Estimated by a model fitted to DFT

Calculations on Ni3B (011) [Pnma]/Nb2C (100) [Pnma] with ML-predicted r2SCAN+rVV10 yield an ideal work of separation of 4.45 J m-2.
Calculations on ScPtSb (110) [F-43m]/CaHBr (001) [P4/nmm] with ML-predicted r2SCAN+rVV10 yield an ideal work of separation of 0.35 J m-2.
With ML-predicted r2SCAN+rVV10, we obtain for TbTe (100) [Fm-3m]/NiS (10-11) [R3m] an ideal work of separation of 1.56 J m-2.
Calculations on C2/m NbTe2(20-1) on P-6m2 MoP(10-10) with ML-predicted r2SCAN+rVV10 yield an ideal work of separation of 0.62 J m-2.